Learned estimates of DFT results for materials that may not exist

ML-r2SCAN with HSE06 band edges predicts that Mg vacancy in Rb2MgZnP2 (space group Ibam) (in the growth that favours it most) (remark: further charges may be stable) has a defect formation energy at the valence band maximum (q = -1) of 2.52 eV.
ML-r2SCAN+rVV10 with HSE06 band edges gives a vacancy on the silicon sublattice (V<sub>Si</sub>) in CdAg<sub>2</sub>SiTeS<sub>3</sub> (space group Cm) (growth conditions most conducive to defect formation) (remark: further charges may be stable) a defect formation energy at the valence band maximum (q = -1) of 3.13 eV.
ML-r2SCAN+rVV10 with HSE06 band edges gives a vacancy on the barium sublattice (V<sub>Ba</sub>) in GaBa<sub>2</sub>LiS<sub>4</sub> (space group P2<sub>1</sub>/m) (growth conditions most conducive to defect formation) (remark: further charges may be stable) a defect formation energy at the valence band maximum (q = -1) of 2.83 eV.
ML-r2SCAN+rVV10 with HSE06 band edges predicts that nitrogen replacing sulfur (N<sub>S</sub>) in ordered CdTe<sub>0.75</sub>S<sub>0.25</sub> (space group Pmm2) (growth conditions most conducive to defect formation) (remark: further charges may be stable) has a defect formation energy at the valence band maximum (q = -1) of 3.32 eV.
ML-r2SCAN with HSE06 band edges predicts that oxygen replacing fluorine (O<sub>F</sub>) in GaBaF<sub>5</sub> (space group P2<sub>1</sub>2<sub>1</sub>2<sub>1</sub>) (growth conditions most conducive to defect formation) (remark: further charges may be stable) has a defect formation energy at the valence band maximum (q = -1) of 5.42 eV.
ML-r2SCAN with HSE06 band edges predicts that sulfur replacing phosphorus (S<sub>P</sub>) in palladium diphosphide (space group C2/c) (growth conditions most conducive to defect formation) (remark: further charges may be stable) has a defect formation energy at the valence band maximum (q = -1) of 2.42 eV.
ML-r2SCAN with HSE06 band edges predicts that interstitial H in Ba3Zr2O7 (space group I4/mmm) (in the growth that favours it most) (remark: further charges may be stable) has a defect formation energy at the valence band maximum (q = -1) of 5.02 eV.
ML-r2SCAN with HSE06 band edges gives yttrium replacing barium (Y<sub>Ba</sub>) in BeBa<sub>3</sub>S<sub>4</sub> (space group P-43m) (growth conditions most conducive to defect formation) (remark: further charges may be stable) a defect formation energy at the valence band maximum (q = -1) of 4.37 eV.
ML-r2SCAN with HSE06 band edges gives arsenic replacing silicon (As<sub>Si</sub>) in CaSiB<sub>2</sub>O<sub>6</sub> (space group R-3) (growth conditions most conducive to defect formation) (remark: further charges may be stable) a defect formation energy at the valence band maximum (q = -1) of 6.19 eV.
ML-r2SCAN+rVV10 with HSE06 band edges gives fluorine replacing tellurium (F<sub>Te</sub>) in ordered CuGa<sub>0.5</sub>Al<sub>0.5</sub>Te<sub>2</sub> (space group I-4) (growth conditions most conducive to defect formation) (remark: further charges may be stable) a defect formation energy at the valence band maximum (q = -1) of 3.35 eV.
ML-r2SCAN+rVV10 with HSE06 band edges gives bromine replacing selenium (Br<sub>Se</sub>) in InAsSe<sub>3</sub> (space group C2/m) (growth conditions most conducive to defect formation) (remark: further charges may be stable) a defect formation energy at the valence band maximum (q = -1) of 1.69 eV.
ML-r2SCAN+rVV10 with HSE06 band edges predicts that tungsten replacing arsenic (W<sub>As</sub>) in ordered GaP<sub>0.25</sub>As<sub>0.75</sub> (space group P-43m) (growth conditions most conducive to defect formation) (remark: further charges may be stable) has a defect formation energy at the valence band maximum (q = -1) of 3.66 eV.
ML-r2SCAN+rVV10 with HSE06 band edges predicts that manganese replacing lithium (Mn<sub>Li</sub>) in BeLiSb (space group F-43m) (growth conditions most conducive to defect formation) (remark: further charges may be stable) has a defect formation energy at the valence band maximum (q = -1) of 2.31 eV.
ML-r2SCAN with HSE06 band edges predicts that S on F's site in LiTaF6 (space group R-3) (in the growth that favours it most) (remark: further charges may be stable) has a defect formation energy at the valence band maximum (q = -1) of 8.15 eV.
ML-r2SCAN with HSE06 band edges gives zirconium replacing scandium (Zr<sub>Sc</sub>) in copper scandium oxide (space group P6<sub>3</sub>/mmc) (growth conditions most conducive to defect formation) (remark: further charges may be stable) a defect formation energy at the valence band maximum (q = -1) of 5.15 eV.
ML-r2SCAN+rVV10 with HSE06 band edges gives aluminum replacing indium (Al<sub>In</sub>) in In<sub>4</sub>HgAs<sub>4</sub>Se (space group R3m) (growth conditions most conducive to defect formation) (remark: further charges may be stable) a defect formation energy at the valence band maximum (q = -1) of 1.64 eV.
ML-r2SCAN+rVV10 with HSE06 band edges predicts that iodine replacing selenium (I<sub>Se</sub>) in Ag<sub>2</sub>SiSe<sub>3</sub> (space group Cmc2<sub>1</sub>) (growth conditions most conducive to defect formation) (remark: further charges may be stable) has a defect formation energy at the valence band maximum (q = -1) of 2.99 eV.
ML-r2SCAN with HSE06 band edges predicts that fluorine replacing tellurium (F<sub>Te</sub>) in osmium ditelluride (space group Pnnm) (growth conditions most conducive to defect formation) (remark: further charges may be stable) has a defect formation energy at the valence band maximum (q = -1) of 3.72 eV.
ML-r2SCAN with HSE06 band edges predicts that aluminum replacing carbon (Al<sub>C</sub>) in carbon dioxide (space group Pbca) (growth conditions most conducive to defect formation) (remark: further charges may be stable) has a defect formation energy at the valence band maximum (q = -1) of 6.45 eV.
ML-r2SCAN+rVV10 with HSE06 band edges gives iodine replacing tellurium (I<sub>Te</sub>) in zincblende magnesium telluride (growth conditions most conducive to defect formation) (remark: further charges may be stable) a defect formation energy at the valence band maximum (q = -1) of 4.97 eV.
ML-r2SCAN with HSE06 band edges predicts that interstitial hydrogen (H<sub>i</sub>) in zinc carbodiimide (space group R-3m) (growth conditions most conducive to defect formation) (remark: further charges may be stable) has a defect formation energy at the valence band maximum (q = -1) of 4.12 eV.
ML-r2SCAN with HSE06 band edges gives Mg on Sc's site in NiScGaO4 (space group R3m) (in the growth that favours it most) (remark: further charges may be stable) a defect formation energy at the valence band maximum (q = -1) of 2.03 eV.
ML-r2SCAN with HSE06 band edges predicts that carbon replacing phosphorus (C<sub>P</sub>) in Cu<sub>4</sub>SiP<sub>8</sub> (space group I4<sub>1</sub>/a) (growth conditions most conducive to defect formation) (remark: further charges may be stable) has a defect formation energy at the valence band maximum (q = -1) of 2.56 eV.
ML-r2SCAN+rVV10 with HSE06 band edges predicts that a vacancy on the bismuth sublattice (V<sub>Bi</sub>) in BiInS (space group C2/m) (growth conditions most conducive to defect formation) (remark: further charges may be stable) has a defect formation energy at the valence band maximum (q = -1) of 1.94 eV.